Properties predicted by machine learning for possibly hypothetical materials (not first-principles results):

When In2NiGeO6 (No. 33) is calculated with ML-r2SCAN + spin-orbit coupling, the conduction spin splitting is 0.0 meV. We ran ML-r2SCAN + spin-orbit coupling on C12H18BBrSb3Mo (No. 2) and found that its conduction spin splitting is 0.0 meV. We ran ML-r2SCAN + spin-orbit coupling on Lu2S3O12 (No. 60) and found that its conduction spin splitting is 0.0 meV. When ZrIBr2 (Pmmn) is calculated with ML-r2SCAN + spin-orbit coupling, the conduction spin splitting is 0.0 meV. When Ge4H8N10O4 (No. 14) is calculated with ML-r2SCAN + spin-orbit coupling, the conduction spin splitting is 0.0 meV. We ran ML-r2SCAN + spin-orbit coupling on NbK2Br4Cl2 (No. 63) and found that its conduction spin splitting is 0.0 meV. When Li5IO6 (No. 14) is calculated with ML-r2SCAN + spin-orbit coupling, the conduction spin splitting is 0.0 meV. We ran ML-r2SCAN + spin-orbit coupling on sodium cyanide (No. 62) and found that its conduction spin splitting is 0.0 meV. We ran ML-r2SCAN + spin-orbit coupling on ZnFr4N2 (No. 166) and found that its conduction spin splitting is 0.0 meV. When ordered RbYSe0.5Te1.5 (No. 156) is calculated with ML-r2SCAN + spin-orbit coupling, the conduction spin splitting is 0.0 meV. When Bi3B2PbClO8 (P-4m2) is calculated with ML-r2SCAN + spin-orbit coupling, the conduction spin splitting is 72.1 meV. We ran ML-r2SCAN + spin-orbit coupling on SrSbO5SeF (No. 2) and found that its conduction spin splitting is 0.0 meV.